Output of a DFT surrogate for known or invented materials.

Crystal  Space group  System  Method  Remark  Result
Sb  R3̄m  dilute Sn impurity  ML-r²SCAN+rVV10  -  impurity solution energy relative to its pure element 0.05 eV
TmScC₂ (202̄1)  P6₃/mmc  -  ML-r²SCAN  -  γ_surf 1.60 J/m^2
β-Ga₂O₃(100) contacted by YS  -  -  ML-r²SCAN with HSE06 band edges  this method failed a lab check  n-type Schottky barrier 0.11 eV
Mo₂₆H₃₆N₄O₈Zn  P1̄  -  ML-HSE  -  predicted band-gap energy 1.09 eV
LaIr₂F₈ (111)  I422  -  ML-r²SCAN  -  work function 5.78 eV
Ca₂TbC (201̄)  C2/m  -  ML-r²SCAN+rVV10  -  work function 3.16 eV
Ga₄₂Te₄₀Se₁₈ glass  -  -  ML-r²SCAN+rVV10  a learned potential made the glass  E 33.0 GPa
Ba3SrSb2Te2Se10  P-42m  -  ML-r²SCAN  -  G-modulus 16.6 GPa
ThOTe(001) (P4/nmm)/Sm₂O₂Te(101) (I4/mmm) stack  -  -  ML-r²SCAN+rVV10 with HSE06 band edges  4f levels left out  valence-band edge of ThOTe above that of Sm₂O₂Te -0.96 eV
C6H9N5Pd  P-1  at 300 K  ML-r²SCAN+rVV10  -  κL (isotopically pure) 1.69 W/(m K)
50.4Al₂O₃–26.5Ta₂O₅–14.2TeO₂–8.8TiO₂ glass (mol%)  -  -  ML-r²SCAN  a learned potential made the glass  formation energy E_f -2.93 eV atom⁻¹
CsPH2  C2/c  -  ML-r²SCAN  -  average electron effective mass 0.57 m₀